A fitted model's guesses for materials that may not exist (not simulated directly).

| formula | space group | method | Δn(589 nm) |
|---|---|---|---|
| RbRuS2 | C2/c | an ML model of an independent-particle absorption spectrum (r2SCAN, shifted to HSE06's gap) | 1.35 |